# A fitted model's guesses for real and hypothetical materials

Calculations on the point defect P_Se in InGeSe [R-3m, #166] with ML-HSE06 (remark: further charges may be stable) yield a (+/0) charge transition level above the VBM of 0.01 eV.
With ML-r2SCAN+rVV10 with HSE06 band edges, we obtain for the point defect Zr_Te in lithium indium ditelluride [I-42d, #122] (remark: further charges may be stable) a (+/0) charge transition level above the VBM of 0.96 eV.
Calculations on interstitial O in BiTiAsO5 [P-1] with ML-r2SCAN with HSE06 band edges (remark: further charges may be stable) yield a (+/0) charge transition level above the VBM of 0.89 eV.
With ML-HSE06, we obtain for the point defect F_S in SrB2S4 [P21/c, #14] (remark: further charges may be stable) a (+/0) charge transition level above the VBM of 2.52 eV.